Estimates for ideal, clean interfaces

Task: estimate the ML-r²SCAN+rVV10 result for Pm-3m NbO(100) on P63/mmc NiAs(10-11).
Answer: work of separation (WoS) 3.26 J m-2

Q: What does ML-r²SCAN+rVV10 give for LaMg3(100) [Fm-3m] on Na3AgO2(001) [Ibam] (remark: this method failed a lab check: work of separation)?
A: The work of separation (WoS) is 1.48 J m-2.

Task: estimate the ML-r²SCAN+rVV10 result for YGe(111) [Cmcm] on Au(111) [Fm-3m].
Answer: work of separation (WoS) 2.18 J m-2

Task: estimate the ML-r²SCAN+rVV10 result for Al(001) on top of Ta-ended Ta2B(001) (remark: this method has passed no lab check, and failed one on pairs that react).
Answer: interfacial cleavage energy 3.73 J m-2

Q: What does ML-r²SCAN+rVV10 give for HfIr3(100) [Pm-3m] on Tm(10-10) [P6_3/mmc]?
A: The work of separation (WoS) is 5 J m-2.

Q: What does ML-r²SCAN+rVV10 give for Fm-3m KBr(110) on R-3m RbLaO2(10-14)?
A: The work of separation (WoS) is 0.35 J m-2.

Task: estimate the ML-r²SCAN+rVV10 result for CuAl(001) [C2/m] on PbSe(100) [Fm-3m] (remark: this method failed a lab check: work of separation).
Answer: work of separation (WoS) 1.25 J m-2

Task: estimate the ML-r²SCAN+rVV10 result for Li(111) [Im-3m] on V3S(110) [I-42m].
Answer: work of separation (WoS) 1.71 J m-2

Task: estimate the ML-r²SCAN+rVV10 result for BeO(0001)B [P6_3mc] on InGaSb2(100) [P-4m2] [zincblende (110)].
Answer: work of separation (WoS) 0.49 J m-2

Q: What does ML-r²SCAN+rVV10 give for R3m MoS2(0001) on P21/c LaTaO4(100)?
A: The work of separation (WoS) is 0.47 J m-2.

Q: What does ML-r²SCAN+rVV10 give for Im-3m Mo(111) on Fd-3m ZrMo2(100)?
A: The work of separation (WoS) is 4.68 J m-2.

Q: What does ML-r²SCAN+rVV10 give for HfGe2(001) [Cmcm] on NaMgF3(101) [Pnma] (remark: this method failed a lab check: work of separation)?
A: The work of separation (WoS) is 0.89 J m-2.

Q: What does ML-r²SCAN+rVV10 give for ThRh3(100) [Pm-3m] on Nb(110) [Im-3m]?
A: The work of separation (WoS) is 5.34 J m-2.

Task: estimate the ML-r²SCAN+rVV10 result for Fd-3m ScNi2(111) on R-3m Ge4As2Te7(0001) (remark: this method failed a lab check: work of separation).
Answer: work of separation (WoS) 2.36 J m-2

Q: What does ML-r²SCAN+rVV10 give for Pm-3m TaIr3(100) on I41/amd YSi2(101)?
A: The work of separation (WoS) is 5 J m-2.

Q: What does ML-r²SCAN+rVV10 give for PtCoO2(01-12) [R-3m] on ZrO2(110) [Fm-3m] (remark: this method failed a lab check: work of separation)?
A: The work of separation (WoS) is 1.49 J m-2.

Q: What does ML-r²SCAN+rVV10 give for Pm-3m ZrIr3(100) on Pnma Ru4Si3(001)?
A: The work of separation (WoS) is 4.65 J m-2.

Task: estimate the ML-r²SCAN+rVV10 result for TiSi2(001) [Cmcm] on Si3Ge(210) [P-4m2] [diamond structure (310)] (remark: this method failed a lab check: work of separation).
Answer: work of separation (WoS) 1.96 J m-2

Task: estimate the ML-r²SCAN+rVV10 result for Cs2O(10-14) [R-3m] on RbTmO2(10-11) [R-3m].
Answer: work of separation (WoS) 0.47 J m-2

Q: What does ML-r²SCAN+rVV10 give for MoS2(0001) [R3m] on Bi2SiO5(110) [Cmc2_1]?
A: The work of separation (WoS) is 0.24 J m-2.

Task: estimate the ML-r²SCAN+rVV10 result for P63/mmc MgMoN2(0001) on Pmc21 ScAlN2(100) [wurtzite (11-20)].
Answer: work of separation (WoS) 2.19 J m-2

Q: What does ML-r²SCAN+rVV10 give for TaIrTe4(001) [Pmn2_1] on Cu2MgSiS4(010) [Pmn2_1] (remark: this method failed a lab check: work of separation)?
A: The work of separation (WoS) is 0.38 J m-2.

Task: estimate the ML-r²SCAN+rVV10 result for Au(001) on top of Ta2O5(110) (remark: this method failed a lab check: a work of adhesion's change between two substrates).
Answer: interfacial cleavage energy 0.78 J m-2

Task: estimate the ML-r²SCAN+rVV10 result for NiSi(001) [Pnma] on BeF2(10-10) [P3_121] (remark: this method failed a lab check: work of separation).
Answer: work of separation (WoS) 0.56 J m-2